Values estimated by a neural network

Re$_3$Bi on top of a-Al$_2$O$_3$, with 4.5 interfacial O atoms per nm² | ML-r2SCAN (remark: a learned potential made the glass) | unrelaxed W$_{sep}$ 1.3 J/m²
crystalline HfWC$_2$ on top of a-ZrO$_2$, with 4.5 interfacial O atoms per nm² | ML-r2SCAN (remark: a learned potential made the glass) | unrelaxed W$_{sep}$ 3.7 J/m²
crystalline Zr3MoC4 on amorphous HfSiO4 | ML-r2SCAN (remark: a learned potential made the glass) | unrelaxed W$_{sep}$ 1.2 J/m²
Sr3Fe on amorphous Al2O3 | ML-r2SCAN (remark: a learned potential made the glass) | unrelaxed W$_{sep}$ 2.4 J/m²
Ni$_3$Hf on top of a-Al$_2$O$_3$ | ML-r2SCAN (remark: a learned potential made the glass) | unrelaxed W$_{sep}$ 2.1 J/m²
Cd3Pd on amorphous Al2O3 with 2 O/nm² between them | ML-r2SCAN (remark: a learned potential made the glass) | unrelaxed W$_{sep}$ 2.0 J/m²
crystalline RhPt on top of a-Al$_2$O$_3$, with 2 interfacial O atoms per nm² | ML-r2SCAN (remark: a learned potential made the glass) | unrelaxed W$_{sep}$ 1.4 J/m²
Mo3La on amorphous Al2O3 | ML-r2SCAN (remark: a learned potential made the glass) | unrelaxed W$_{sep}$ 2.3 J/m²
largely disordered LuZr on top of a-Al$_2$O$_3$ | ML-r2SCAN (remark: a learned potential made the glass) | unrelaxed W$_{sep}$ 4.6 J/m²
crystalline Hf$_3$MoC$_4$ on top of a-HfO$_2$, with 7 interfacial O atoms per nm² | ML-r2SCAN (remark: a learned potential made the glass) | unrelaxed W$_{sep}$ 3.0 J/m²
crystalline Ni$_3$Al on top of a-ZrO$_2$, with 2 interfacial O atoms per nm² | ML-r2SCAN (remark: a learned potential made the glass) | unrelaxed W$_{sep}$ 2.6 J/m²
crystalline Ni$_3$W on top of a-HfO$_2$ | ML-r2SCAN (remark: a learned potential made the glass) | unrelaxed W$_{sep}$ 2.4 J/m²
TlOs$_3$ on top of a-Al$_2$O$_3$ | ML-r2SCAN (remark: a learned potential made the glass) | unrelaxed W$_{sep}$ 0.4 J/m²
largely disordered Ti$_3$Tl on top of a-ZrO$_2$ | ML-r2SCAN (remark: a learned potential made the glass) | unrelaxed W$_{sep}$ 3.7 J/m²
crystalline Zr$_3$Ti on top of a-Al$_2$O$_3$ | ML-r2SCAN (remark: a learned potential made the glass) | unrelaxed W$_{sep}$ 4.1 J/m²
ScPd on amorphous HfO2 | ML-r2SCAN (remark: a learned potential made the glass) | unrelaxed W$_{sep}$ 3.2 J/m²
BeNi on top of a-Al$_2$O$_3$, with 2 interfacial O atoms per nm² | ML-r2SCAN (remark: a learned potential made the glass) | unrelaxed W$_{sep}$ 2.8 J/m²
crystalline Hf$_3$Ta on top of a-HfO$_2$ | ML-r2SCAN (remark: a learned potential made the glass) | unrelaxed W$_{sep}$ 4.0 J/m²
CaRu on top of a-HfO$_2$ | ML-r2SCAN (remark: a learned potential made the glass) | unrelaxed W$_{sep}$ 2.6 J/m²
crystalline Ir$_3$Ta on top of a-Al$_2$O$_3$, with 4.5 interfacial O atoms per nm² | ML-r2SCAN (remark: a learned potential made the glass) | unrelaxed W$_{sep}$ 2.6 J/m²
Ru$_3$Zr on top of a-Al$_2$O$_3$, with 7 interfacial O atoms per nm² | ML-r2SCAN (remark: a learned potential made the glass) | unrelaxed W$_{sep}$ 2.8 J/m²
IrTi on top of a-Al$_2$O$_3$, with 2 interfacial O atoms per nm² | ML-r2SCAN (remark: a learned potential made the glass) | unrelaxed W$_{sep}$ 3.0 J/m²
InNi on amorphous ZrO2 with 4.5 O/nm² between them | ML-r2SCAN (remark: a learned potential made the glass) | unrelaxed W$_{sep}$ 2.4 J/m²
crystalline NbAl on top of a-Al$_2$O$_3$ | ML-r2SCAN (remark: a learned potential made the glass) | unrelaxed W$_{sep}$ 2.2 J/m²
crystalline MoTiN2 on amorphous ZrO2 with 4.5 O/nm² between them | ML-r2SCAN (remark: a learned potential made the glass) | unrelaxed W$_{sep}$ 4.4 J/m²
largely disordered CuNb on top of a-Al$_2$O$_3$ | ML-r2SCAN (remark: a learned potential made the glass) | unrelaxed W$_{sep}$ 2.7 J/m²
ReOs on amorphous Al2O3 | ML-r2SCAN (remark: a learned potential made the glass) | unrelaxed W$_{sep}$ 1.9 J/m²
crystalline Ti$_3$ZrN$_4$ on top of a-HfSiO$_4$ | ML-r2SCAN (remark: a learned potential made the glass) | unrelaxed W$_{sep}$ 1.1 J/m²
largely disordered Pt3La on amorphous ZrO2 | ML-r2SCAN (remark: a learned potential made the glass) | unrelaxed W$_{sep}$ 3.0 J/m²
W$_3$Ni on top of a-Al$_2$O$_3$ | ML-r2SCAN (remark: a learned potential made the glass) | unrelaxed W$_{sep}$ 2.2 J/m²
V3Tc on amorphous HfSiO4 | ML-r2SCAN (remark: a learned potential made the glass) | unrelaxed W$_{sep}$ 2.1 J/m²
crystalline MoNi on top of a-ZrO$_2$ | ML-r2SCAN (remark: a learned potential made the glass) | unrelaxed W$_{sep}$ 2.8 J/m²